Within ML-r²SCAN, hexagonal KPZn(0001) surface in P63/mmc is found to have an ionization potential of 1.2 eV. Si33.6Mg2.1O54N10.3 glass was studied in ML-r²SCAN+rVV10 (remark: a learned potential made the glass), where its Young's modulus equals 93 GPa.